Q: What does ML-DFT-r2SCAN give for NiPd2Sn in P63/mmc?
A: The reflectance R(λ_dip) is 48.6 %.

Task: estimate the ML-DFT-r2SCAN result for MnHfTaN3 in C2/m.
Answer: cohesive energy per atom 6.64 eV/atom

Task: estimate the ML-DFT-r2SCAN result for Zr6Ti2Al3Ga3Sb4 in I-4m2.
Answer: ρλ product along the least favorable axis 63 ×10⁻¹⁶ Ω m²

Task: estimate the ML-DFT-r2SCAN result for ScMgCuAg in F-43m, no. 216.
Answer: light transmittance τv of a 10 nm layer 49.6 %

Task: estimate the ML-r²SCAN+rVV10 with HSE06 band edges result for P-3m1 Ta2C(01-11) on R-3 Zn2SiO4(11-20) (remark: this method failed a lab check).
Answer: p-SBH 3.75 eV

Task: estimate the ML-r²SCAN+rVV10 shifted to the HSE06 gap result for TlYIn2Br6 in R3.
Answer: real refractive index (589 nm) 2.16

Task: estimate the ML-r²SCAN+rVV10 result for CsAl2Te4 in P-1, no. 2.
Answer: average sound speed v_avg 1.51 km/s

Task: estimate the ML-r²SCAN+rVV10, against HSE06's band edges result for C on As's site in In2YBAs4 in Pc.
Answer: distance of the deepest charge transition level from the closer band edge 0.160 eV

Task: estimate the ML-DFT-r2SCAN result for MgZnS2 in Pna21 (at 300 K).
Answer: lattice thermal conductivity at a crystallite size of 100 nm 5.4 W/m-K

Q: What does ML-r²SCAN+rVV10 and r²SCAN give for AgAlGeTe4 in Pnma, no. 62?
A: The dimensionless Fröhlich coupling strength for electrons is 0.280.

Task: estimate the ML-DFT-r2SCAN result for Ni7Sn2Sb in I4/mmm, no. 139.
Answer: imaginary part of the interband dielectric function at 3 eV 9.0

Q: What does ML-DFT-r2SCAN give for Ca2Zn15AgPd in R-3m, no. 166?
A: The avg. Im ε_inter for λ from 800 to 2500 nm is 62.3.